These calculated values have been blurred a little, so none is exact.

The approximate HSE06 prediction for the (-/2-) thermodynamic transition level above the valence band edge of N on O's site next to Sr on Hf's site in HfO2 (Pca21) is about 2.57 eV.
Estimated (2+/0) thermodynamic transition level above the valence band edge for a fluorine–tin defect pair ($\mathrm{F_{O}}$–$\mathrm{Sn_{Ga}}$) in monoclinic Ga$_{2}$O$_{3}$ (approximate PBE0): about 4.35 eV.
The table lists the approximate HSE06 (-/2-) thermodynamic transition level above the valence band edge for a fluorine–vacancy defect pair ($\mathrm{F_{C}}$–$\mathrm{V_{Si}}$) in 4H-SiC as 2.6 eV.
Result for a boron–magnesium defect pair ($\mathrm{B_{Si}}$–$\mathrm{Mg_{Si}}$) in β-Si$_{3}$N$_{4}$ (remark: the host may rearrange around B_Si–Mg_Si(+1)), approximate r²SCAN level, (+/0) thermodynamic transition level above the valence band edge: -0.88 eV.
The approximate HSE06 data give the (2+/0) thermodynamic transition level above the valence band edge for a hydrogen–hydrogen defect pair ($\mathrm{H_{i}}$–$\mathrm{H_{i}}$) in 4H-SiC as about 1.38 eV.
The (-/2-) thermodynamic transition level above the valence band edge that approximate HSE06 assigns to a platinum–fluorine defect pair ($\mathrm{Pt_{Si}}$–$\mathrm{F_{i}}$) in diamond cubic Si (remark: at or just beyond a band edge in HSE06) is 1.5 eV.
The (2+/+) thermodynamic transition level above the valence band edge that approximate HSE06 assigns to a silicon–vacancy defect pair ($\mathrm{Si_{La}}$–$\mathrm{V_{O}}$) in hexagonal La$_{2}$O$_{3}$ is about 3.73 eV.
Approximate r²SCAN (2-/3-) thermodynamic transition level above the valence band edge for a vacancy–lithium defect pair ($\mathrm{V_{Ge}}$–$\mathrm{Li_{i}}$) in diamond-cubic Ge (Fd-3m) (remark: the atom fills the vacancy): about 0.59 eV.
Note on a nitrogen–silicon defect pair ($\mathrm{N_{O}}$–$\mathrm{Si_{Y}}$) in cubic Y$_{2}$O$_{3}$ (Ia-3) (remark: N_O–Si_Y(+5) has rearranged away from the named sites; N_O–Si_Y(+5) may not be converged): (5+/4+) thermodynamic transition level above the valence band edge with approximate HSE06 is 1.19 eV.
Within approximate r²SCAN, the (2+/0) thermodynamic transition level above the valence band edge for an oxygen–hydrogen defect pair ($\mathrm{O_{P}}$–$\mathrm{H_{i}}$) in cubic GaP comes to about 0.2 eV.
Approximate HSE06 puts the (-/2-) thermodynamic transition level above the valence band edge for Al on Si's site next to Ga on Si's site in alpha-quartz SiO2 (P3221) at 3.1 eV.
What does approximate HSE06 give for the (0/-) thermodynamic transition level above the valence band edge of C on Si's site next to In on Si's site in diamond cubic Si (Fd-3m)? 0.3 eV.
